Surrogate-model predictions for known or invented materials (not simulated directly)

Formula & Symmetry & Case & Method & Remark & Result \\
\hline
Te2 Zn1 & I4$_1$22 & - & ML-r²SCAN+rVV10 & - & direction-averaged phonon thermal conductivity of the isotopically pure crystal at 300 K from the Boltzmann transport equation with r2SCAN 1.20 W/(m K) \\
Nb$_3$Te on c-BN(110) & - & - & ML-r²SCAN with HSE06 band edges & this method failed a lab check & Φ$_{Bn}$ 3.07 eV \\
CdSe/InAs$_{0.125}$P$_{0.875}$ interface, pseudomorphic on InAs(001) & - & - & ML-HSE06 with spin–orbit coupling & this method failed a lab check & conduction band step from CdSe to InAs$_{0.125}$P$_{0.875}$ 0.11 eV \\
V3Pt on ZnO(0001) & - & - & ML-r²SCAN with HSE06 band edges & this method failed a lab check & Φ$_{Bn}$ -0.75 eV \\
La5 Se16 Tb10 Zr1 & I4/m & - & ML-r²SCAN+rVV10 & - & K$_0$ 82 GPa \\
In$_{0.375}$Al$_{0.5}$Ga$_{0.125}$Sb/MgSe$_{0.9375}$Te$_{0.0625}$ interface, pseudomorphic on GaSb(001) & - & - & ML-HSE06 with spin–orbit coupling & this method failed a lab check & valence band step from MgSe$_{0.9375}$Te$_{0.0625}$ to In$_{0.375}$Al$_{0.5}$Ga$_{0.125}$Sb 2.08 eV \\
ZrCoH$_3$ (zirconium cobalt hydride) & Cmcm & - & ML-r2SCAN & - & K$_0$ 151 GPa \\
amorphous Zr92Se8 oxide & - & - & ML-r²SCAN+rVV10 & a learned potential made the glass & E 132 GPa \\
Al2 O5 Si1 & P4$_2$/m & - & ML-r²SCAN+rVV10 & - & effective mass of a hole (m*$_h$) 2.96 m_e \\
Na2 Pa1 Se4 Tl1 & P2/m & - & ML-r²SCAN+rVV10 & - & electron effective mass m* 7.0 m_e \\
Cu6 S8 Se4 Sn3 Zn3 & Cm & $\mathrm{N_{Se}}$ & ML-r²SCAN with HSE06 band edges & further charges may be stable & (0/−) level relative to the valence band maximum 0.08 eV \\
As1 Cu1 Ni8 Si12 Zn2 & F$\bar{4}$3m & - & ML-PBEsol & - & predicted bandgap 0.00 eV \\